Read every value below as a machine-learned estimate of what the stated method would give, not as a calculation or measurement. Some random noise has been added.

[ML-estimated r2SCAN] The relaxed interfacial work of separation for the Co(0001)-on-rhombohedral oxyfluoride-type YOF(0001) interface carrying 5.4e14 atoms/cm² of H (remark: not checked against measurements) is 0.29 J/m2.
Checked the ML-estimated HSE06 binding energy (separated minus paired, all defects neutral) for a defect pair in wurtzite AlN with Co occupying one Al site next to the P_N substitutional defect and got 2.29 eV.
The interfacial dopant segregation energy that ML-estimated r2SCAN assigns to one Au atom in an interstitial position at the boundary between Ge(001) and a film of Eu (remark: an idealized interface) is -3.09 eV.
For the segregation energy (final minus initial energy as the dopant leaves the semiconductor interior for the best interface site) for a substitutional Sn atom located at the SiGe3(001)/amorphous Tm0.7Al0.3O0.91N0.39 boundary (remark: an idealized interface; a learned potential made the glass), the ML-estimated r2SCAN value is -0.2 eV.
Checked the ML-estimated r2SCAN segregation energy per dopant atom for an interstitial W atom sitting between the Rh film and the Si(111) surface (remark: an idealized interface) and got -2.9 eV.
The table lists the ML-estimated HSE06 binding energy (neutral pair relative to its separate neutral parts, positive if bound) for a defect pair in silicon with the Cl-on-Si substitution next to substitutional Fe as about 2.3 eV.
We consider the interface between Au(111) and rock salt-type TiN(001) containing 1.0e15 atoms/cm² of Cl (remark: not checked against measurements), for which the ML-estimated r2SCAN relaxed work of separation (cost per unit area of detaching the film, with the impurity on the more favourable face) is about 0.1 J/m².
ML-estimated r2SCAN | N substituting for Si at the buried interface of amorphous Al2Ti2O7-covered Si(001) (remark: an idealized interface; a learned potential made the glass) | segregation energy (energy change on moving the dopant from inside the semiconductor to its most stable interface site) | -1.4 eV
For a vacant Si site paired with La substituting for Si at nearest-neighbour distance in SiGe, ordered as zinc blende (the real alloy is random), ML-estimated HSE06 gives the pairing energy (isolated neutral defects minus neutral pair, positive if bound) as 3.5 eV.
Here the binding energy (neutral pair relative to its separate neutral parts, positive if bound) for the Al_i defect in the first coordination shell of one Bi atom in place of a host B atom in cubic BN is given by ML-estimated HSE06 as 0.03 eV.
[ML-estimated r2SCAN+rVV10] The relaxed separation energy per unit area for an interface holding H at 5.1 atoms per nm² between Ni(001) and β-gallia-type Ga2O3(010) (remark: this method failed a lab check: a work of adhesion's change between two substrates) is 2.2 J/m².
We consider a single S3CV defect in Si (Fd-3m), for which the ML-estimated HSE06 total binding energy (neutral cluster relative to all its separate neutral parts, positive if bound) is 9.1 eV.
ML-estimated HSE06 binding energy (separated minus paired, all defects neutral) for a monovacancy next to Ta on a host lattice site in germanium: 2.6 eV.
For the Rh(111)/Ti-ended 312 MAX-type Ti3SiC2(0001) junction incorporating Al at 0.89 monolayer coverage (remark: this method has passed no lab check, and failed one on pairs that react), we find the ML-estimated r2SCAN+rVV10 relaxed work of separation to be 4.30 J/m².
The value we adopt for the ML-estimated r2SCAN relaxed work of adhesion of an overlayer of Pb(001) on TaN-ended TaN(11-21) (ε-TaN structure) with Al impurities at 8.6e14 cm⁻² at the buried interface (remark: not checked against measurements) is 1.02 J/m2.
Density functional theory with ML-estimated r2SCAN puts the work of separation for Ir(001) on Nb2C(01-11) (anti-CdI2 structure) with S at a coverage of 0.54 ML trapped beneath the film (remark: not checked against measurements) at 1.6 J/m².
